Formula & Space group & Case & Theory & Remark & Result \\
\hline
tetragonal intermetallic Y2Mg & #123 & - & ML-r²SCAN & - & estimated band gap 0.0 eV \\
amorphous Ti75Sn15Zr10 oxide & - & - & ML-r2SCAN+rVV10 & a learned potential made the glass & modulus of elasticity in tension 126 GPa \\
monoclinic Sr2Bi2O5 (strontium bismuth oxide) & #11 & F_O center & ML-r2SCAN with HSE06 band edges & further charges may be stable & E(-/0) - E_VBM 2.9 eV \\
a-BGePOx (B:Ge:P = 43:31:26) & - & - & ML-r2SCAN with HSE06's shift & a learned potential made the glass; this method failed a lab check & estimated optical gap E_opt from Tauc extrapolation 5.8 eV \\
monoclinic FeMg9K12SbF34 & #8 & - & ML-r2SCAN+U and HSE06 & - & optical dielectric constant 2.1 \\
rhombohedral Sc3GaO6 (scandium gallium oxide) & #148 & - & ML-r²SCAN & without LO-TO splitting & highest Γ-point phonon frequency 686 1/cm \\
orthorhombic BiY2GdH4O4 & #26 & - & ML-r²SCAN & - & enthalpy of formation -2.1 eV atom⁻¹ \\
Ru3IrGaSi3 & R3 & (0001) surface & ML-r²SCAN & - & surface energy σ 2.2 J/m^2 \\
tetragonal GaF3 (gallium fluoride) & #129 & F_i center, in the growth that favours it most & ML-r2SCAN with HSE06 band edges & further charges may be stable & formation energy with the Fermi level at midgap 1.5 eV \\
junction between InGaSb (18.75% In) and Al0.5625Ga0.4375As0.375Sb0.625, strained to In0.75Al0.25As (001) & - & - & ML-HSE06 with spin–orbit coupling & this method failed a lab check & conduction band offset of Al0.5625Ga0.4375As0.375Sb0.625 with respect to In0.1875Ga0.8125Sb 0.3 eV \\
Co–Ti–B metallic glass (63 at.% Co, 21 at.% Ti and 16 at.% B) & - & - & ML-r²SCAN & a learned potential made the glass; the modulus is about 15% above a fully relaxed glass's & modulus of elasticity in tension 169 GPa \\
junction between AlAsSb (50% Sb) and ZnCdTe (93.75% Zn), strained to InAs (001) & - & - & ML-HSE06 with spin–orbit coupling & this method failed a lab check & valence band offset of AlAs0.5Sb0.5 with respect to Zn0.9375Cd0.0625Te 0.1 eV \\